ML-r2SCAN+rVV10 gives amorphous Ti51Al49 oxynitride with 10% N (remark: a learned potential made the glass) a formation energy of -3.07 eV/atom.

ML-r2SCAN+rVV10 predicts that a-P–B–O (23.5 at.% P, 7 at.% B and 69.4 at.% O) (remark: a learned potential made the glass) has a formation energy of -2.29 eV/atom.

ML-r2SCAN+rVV10 gives amorphous Bi80Ta12Nb4Si4 oxide (remark: a learned potential made the glass) a formation energy of -1.75 eV/atom.

ML-r2SCAN+rVV10 gives a-HfAsSe (atomic ratio Hf:As:Se = 10:44:46) (remark: a learned potential made the glass) a formation energy of -0.26 eV/atom.

ML-r2SCAN+rVV10 gives amorphous Si74Ba17Al9 oxynitride with 15% N (remark: a learned potential made the glass) a formation energy of -2.77 eV/atom.

ML-r2SCAN+rVV10 gives amorphous Ge46Sb11Te31Se12 (remark: a learned potential made the glass) a formation energy of 0.05 eV/atom.

ML-r2SCAN+rVV10 predicts that a-TaO (atomic ratio Ta:O = 94:6, 2.470 g/cc) (remark: a learned potential made the glass) has a formation energy of 0.17 eV/atom.

ML-r2SCAN+rVV10 predicts that amorphous B52Mg44Nb4 oxynitride with 65% N (remark: a learned potential made the glass) has a formation energy of -1.64 eV/atom.

ML-r2SCAN+rVV10 predicts that a-GaTeS (atomic ratio Ga:Te:S = 11:22:67) (remark: a learned potential made the glass) has a formation energy of -0.09 eV/atom.

ML-r2SCAN+rVV10 predicts that a-BCN:H (37 at.% B, 14 at.% C, 13 at.% N and 36 at.% H, 1.856 g/cc) (remark: a learned potential made the glass) has a formation energy of -0.18 eV/atom.

ML-r2SCAN gives amorphous Cu86B6Ta8 (remark: a learned potential made the glass) a formation energy of 0.11 eV/atom.

ML-r2SCAN+rVV10 predicts that a-GaGeAsSb (atomic ratio Ga:Ge:As:Sb = 32:21:27:20) (remark: a learned potential made the glass) has a formation energy of -0.02 eV/atom.